formula; symmetry; method; R(550 nm) [%]
Y3Ga4Si2; C2/m, No. 12; ML-DFT-r2SCAN; 53
Zr5Co6Ga; P2/m; ML-DFT-r2SCAN; 50
RuZn2Ge; P63/mmc; ML-DFT-r2SCAN; 43
Y5Mg7In5Ir2; P2/m, No. 10; ML-DFT-r2SCAN; 58
Mg3AlZn3; Fm-3m, No. 225; ML-DFT-r2SCAN; 81
Sr2Mg4BiPdPt4; F-43m, No. 216; ML-DFT-r2SCAN; 58
YMgIr6; P4/mmm, No. 123; ML-DFT-r2SCAN; 69
DyY12Zn3; P4/mmm, No. 123; ML-DFT-r2SCAN; 54